Machine-learning estimates, not calculations

When a nearest-neighbor pair of Sn on the Ge site and a S atom occupying a Ge site in zinc-blende SiGe (an ordered alloy) is calculated with ML-predicted HSE06, the pair binding energy (S_Ge(+2) + Sn_Ge(0) → S_Ge–Sn_Ge(+2)) is 0.06 eV.
We ran ML-estimated HSE06 on a nearest-neighbor pair of Mg substituting for La and a C_Al substitution in rhombohedral LaAlO3 and found that its energy lowering upon pairing, C_Al(-2) + Mg_La(-1) → C_Al–Mg_La(-3) is 0.06 eV.